{"compound": "bilayer Dy3SiSe6", "method": "ML-r2SCAN+rVV10", "remark": "this method failed a lab check", "separation work [J m⁻²]": 0.309}